Q: What does ML-r²SCAN with HSE06 band edges give for Lu$_{3}$Si$_{5}$/aluminum nitride (000$\bar{1}$) (remark: this method failed a lab check)?
A: The n-type Schottky barrier height is 1.79 eV.

Task: estimate the ML-r²SCAN+rVV10 with HSE06 band edges result for Fm$\bar{3}$m cesium tellurium bromide (100) covered by P4$_{1}$2$_{1}$2 tellurium dioxide (100).
Answer: valence band offset ΔE$_{v}$ (positive if lower in Cs$_{2}$TeBr$_{6}$) -0.75 eV

Q: What does ML-r²SCAN give for the Hg_Cd + Cd_Hg antisite pair in CdHgS$_{2}$ (cadmium mercury sulfide) (space group No. 156) (charge: 0)?
A: The formation energy of a close antisite pair is -0.02 eV.

Task: estimate the ML-r²SCAN with HSE06 band edges result for Mg$_{2}$Y/AlGaSb$_{2}$(001) (remark: this method failed a lab check).
Answer: n-type Schottky barrier height 0.21 eV

Task: estimate the ML-r²SCAN with HSE06's shift result for SiZrO$_{x}$N$_{y}$ glass (Si:Zr = 76:24, O:N = 58:42) (remark: a learned potential made the glass; this method failed a lab check).
Answer: predicted E$_{Tauc}$ 3.85 eV

Task: estimate the ML-r²SCAN+rVV10 result for F-43m ZnS(110) on R-3 La4Ti3O12(0001) (remark: this method failed a lab check).
Answer: interfacial work of separation 0.88 J m⁻²

Task: estimate the ML-r²SCAN result for intermetallic BaMg$_{2}$PtAl (space group No. 166).
Answer: electrical resistivity at 300 K 30.1 μΩ·cm

Task: estimate the ML-HSE06 + SOC result for Al0.1875Ga0.8125As/In0.4375Ga0.5625As0.5P0.5 on AlAs(001) (remark: this method failed a lab check).
Answer: valence band offset ΔE$_{v}$ (positive if lower in In$_{0.4375}$Ga$_{0.5625}$As$_{0.5}$P$_{0.5}$) 0.04 eV

Q: What does ML-r²SCAN+D3 give for amorphous As10Se90 (remark: a learned potential made the glass)?
A: The energy of formation is 0.07 eV atom⁻¹.

Task: estimate the ML-r²SCAN+rVV10 result for In$_{0.24}$Si$_{0.31}$S$_{0.45}$ glass (remark: a learned potential made the glass).
Answer: formation energy E$_{f}$ -0.38 eV atom⁻¹

Q: What does ML-r²SCAN give for ScCo6As4 (space group P-6m2)?
A: The intraband plasma frequency is 1.56 eV.

Task: estimate the ML-r²SCAN result for the (101) facet of Pt$_{2}$TiGe (platinum titanium germanide) (space group No. 59).
Answer: surface energy 1.37 J m⁻²